# Properties predicted by machine learning for real and hypothetical materials (not simulated directly)

Hf6FeBiAs (P-62m) / ML-r2SCAN / E_f: -0.38 eV per atom
CuSnBiSe3 (P21/m) / ML-r²SCAN+rVV10 / E_f: -0.32 eV per atom
CaAl2Ga2BiAu7 (Amm2) / ML-r2SCAN / E_f: -0.35 eV per atom
TiMo2Pd2Rh3O14 (P-3m1) / ML-r²SCAN+U / E_f: -1.49 eV per atom